Rough figures, taken from calculations and perturbed at random

wurtzite AlN in P63mc, complex of hafnium replacing aluminum and zirconium replacing aluminum | approximate HSE06 | Eb for Hf(Al)^{+} + Zr(Al)^{0} → (Hf(Al)–Zr(Al))^{+} (positive if bound) 0.49 eV
alpha-Al2O3, complex of gallium replacing aluminum and hafnium replacing aluminum | approximate HSE06 | Eb for EF at midgap (positive if bound) -0.28 eV
CuAu-type In0.5Ga0.5As, complex of carbon replacing arsenic and interstitial hydrogen, alloy in an ordered configuration | approximate HSE06 | Eb for C(As)^{-} + H(i)^{+} → (C(As)–H(i))^{0} (positive if bound) 1.82 eV
MgO in Fm-3m, Ga on Mg's site next to a vacancy of O | approximate HSE06 | charge-state transition level (3+/2+) referenced to the VBM 2.44 eV
rutile TiO2 in P42/mnm, Al on Ti's site next to a vacancy of O | approximate HSE06 (remark: sensitive to the host's soft mode) | Eb for Al(Ti)^{-} + V(O)^{2+} → (Al(Ti)–V(O))^{+} (positive if bound) 0.04 eV
Ga2O3 in C2/m, Fe migration by the interstitial mechanism, β-phase, charge +3, unpaired electrons: 5 | approximate r2SCAN | energy barrier for migration along [0 1 0] 0.78 eV
HfZrO4 in Pc, C on O's site next to interstitial H, an ordered alloy | approximate HSE06 | Eb for EF at the CBM (positive if bound) -0.61 eV
bulk 2H-WS2, Zn(i) migration, q=+2 | approximate HSE06 | E_mig within the (0 0 1) plane 0.63 eV
monoclinic HfO2, complex of magnesium replacing hafnium and the oxygen vacancy | approximate HSE06 (remark: the host may rearrange around Mg_Hf–v_O(+2)) | charge-state transition level (2+/0) referenced to the VBM 1.33 eV
In2O3 in Ia-3, Y migration by the vacancy mechanism, bixbyite, on In's site, paired with a vacancy of In, charge -3 | approximate r2SCAN | three-dimensional migration energy 2.24 eV
SrTiO3 in I4/mcm, vanadium migration by the interstitial mechanism, tetragonal, charge +5 | approximate r2SCAN | three-dimensional migration energy 1.98 eV
bixbyite Sc2O3, H(i) migration, q=-1 | approximate HSE06 | three-dimensional migration energy 1.62 eV
α-quartz SiO2, complex of carbon replacing oxygen and gallium replacing silicon | approximate HSE06 (remark: C_O–Ga_Si can rearrange into a lower defect) | Eb for C(O)^{-} + Ga(Si)^{-} → (C(O)–Ga(Si))^{2-} (positive if bound) -0.46 eV
4H-SiC in P63mc, Sc on Si's site next to a vacancy of Si | approximate HSE06 (remark: Sc_Si–v_Si(-3) can rearrange into a lower defect; Sc_Si–v_Si can rearrange into a lower defect; v_Si can rearrange into a lower defect) | Eb for Sc(Si)^{-} + V(Si)^{2-} → (Sc(Si)–V(Si))^{3-} (positive if bound) -0.54 eV
C-type Y2O3, complex of aluminum replacing yttrium and aluminum replacing yttrium | approximate HSE06 | Eb for Al(Y)^{0} + Al(Y)^{+} → (Al(Y)–Al(Y))^{+} (positive if bound) 0.64 eV
ZrO2 in P21/c, F migration by the vacancy mechanism, monoclinic, on O's site, paired with a vacancy of O, charge +3 | approximate r2SCAN (remark: The guest and the vacancy have formal charges of one sign, so they may repel, and be kept together only by the definition) | E_mig within the (1 0 0) plane 0.85 eV
zinc-blende GaAs in F-43m, S on As's site next to a vacancy of Ga | approximate HSE06 (remark: v_Ga can rearrange into a lower defect) | Eb for S(As)^{+} + V(Ga)^{2-} → (S(As)–V(Ga))^{-} (positive if bound) 1.28 eV
BN in F-43m, C on N's site next to a vacancy of N | approximate HSE06 (remark: C_N–v_N can rearrange into a lower defect) | charge-state transition level (+/0) referenced to the VBM 1.18 eV
diamond-cubic Ge in Fd-3m, complex of a monovacancy and interstitial fluorine | approximate HSE06 | Eb for EF at the VBM (positive if bound) 1.91 eV
fcc Al, diffusion of aluminum-site tungsten via aluminum vacancies | approximate r2SCAN | three-dimensional migration energy 2.9 eV
α-quartz GeO2, Cr(i) migration, q=+3, unpaired electrons: 3 | approximate HSE06 | energy barrier for migration along [0 0 1] 0.51 eV
orthorhombic Si2N2O, S(i) migration, q=-2 | approximate r2SCAN | energy barrier for migration along [0 0 1] 1.43 eV
rhombohedral LaAlO3 in R-3c, N on O's site next to N on O's site | approximate HSE06 | charge-state transition level (2+/+) referenced to the VBM 1.99 eV
wurtzite GaN, complex of oxygen replacing nitrogen and the nitrogen vacancy | approximate HSE06 | Eb for O(N)^{+} + V(N)^{+} → (O(N)–V(N))^{2+} (positive if bound) -0.25 eV
hcp Co, diffusion of cobalt-site platinum via cobalt vacancies | approximate r2SCAN | three-dimensional migration energy 0.73 eV
zinc-blende ZnSe, diffusion of selenium-site nitrogen via selenium vacancies, q=+1 | approximate HSE06 | three-dimensional migration energy 2.62 eV
diamond cubic Si in Fd-3m, Ge on Si's site next to interstitial Ni | approximate HSE06 (remark: Ge_Si–Ni_i(+1) is lower with its parts further apart; Ge_Si–Ni_i(0) is lower with its parts further apart) | charge-state transition level (+/0) referenced to the VBM 0.54 eV
zinc-blende Si0.5Ge0.5, interstitial fluorine, alloy in an ordered configuration | approximate HSE06 (remark: F_i(+1) can rearrange into a lower defect; F_i can rearrange into a lower defect) | charge-state transition level (+/−) referenced to the VBM 0.4 eV
fluorite-type CaF2, Ag(i) migration, q=0, unpaired electrons: 1 | approximate r2SCAN | three-dimensional migration energy 0.91 eV
tetragonal ZrSiO4 in I41/amd, complex of phosphorus replacing silicon and yttrium replacing zirconium | approximate HSE06 | charge-state transition level (0/2−) referenced to the VBM 6.41 eV
zinc-blende ZnS in F-43m, complex of silver replacing zinc and the zinc vacancy | approximate HSE06 (remark: Ag_Zn–v_Zn can rearrange into a lower defect) | charge-state transition level (2−/3−) referenced to the VBM 1.68 eV
β-Si3N4, He(i) migration, q=0 | approximate r2SCAN | energy barrier for migration along [0 0 1] 0.08 eV